Surrogate-model predictions

When YSi2 (11-20) [P6/mmm]/Sr4P2O (001) [I4/mmm] is calculated with ML-r²SCAN+rVV10 (remark: this method failed a lab check: work of separation), the work of separation per unit area is 0.73 J m⁻².

When CoGa3 (111) [P42/mnm]/Mg4Nb2O9 (0001) [P-3c1] is calculated with ML-r²SCAN+rVV10 (remark: this method failed a lab check: work of separation), the work of separation per unit area is 0.99 J m⁻².

We ran ML-r²SCAN+rVV10 on Ca2Ge (100) [Pnma]/Li2AgSb (100) [F-43m] and found that its work of separation per unit area is 1.39 J m⁻².

We ran ML-r²SCAN+rVV10 on P42/n Nb3Si(100) on P42/mnm MoO2(100) and found that its work of separation per unit area is 3.01 J m⁻².

When SrS (100) [Fm-3m]/AgIn5Se8 (001) [P-42m] is calculated with ML-r²SCAN+rVV10, the work of separation per unit area is 0.54 J m⁻².

When Pm-3m YMg(111) on Pm-3m ScPd3(100) is calculated with ML-r²SCAN+rVV10, the work of separation per unit area is 3.34 J m⁻².

When Sc3InN (110) [Pm-3m]/Ta3B2 (110) [P4/mbm] is calculated with ML-r²SCAN+rVV10, the work of separation per unit area is 3.17 J m⁻².

When Hf (10-10) [P63/mmc]/Ta (100) [Im-3m] is calculated with ML-r²SCAN+rVV10, the work of separation per unit area is 4.22 J m⁻².

When SrHg (100) [Pm-3m]/KMgH3 (100) [Pm-3m] is calculated with ML-r²SCAN+rVV10 (remark: this method failed a lab check: work of separation), the work of separation per unit area is 0.5 J m⁻².

When Au (111) [Fm-3m]/Ir2P (100) [Fm-3m] is calculated with ML-r²SCAN+rVV10, the work of separation per unit area is 3.1 J m⁻².

We ran ML-r²SCAN+rVV10 on Fm-3m Rh(111) on P42/mnm MgF2(101) (remark: this method failed a lab check: work of separation) and found that its work of separation per unit area is 0.71 J m⁻².

We ran ML-r²SCAN+rVV10 on Pm-3m YbIn(100) on Fm-3m Pt(111) and found that its work of separation per unit area is 3.77 J m⁻².